Compound  Symmetry  Functional  RMS Fermi velocity [×10⁵ m/s]
Sr4Al14Ag5Ru  P4/mmm, tetragonal  ML-r2SCAN  5.96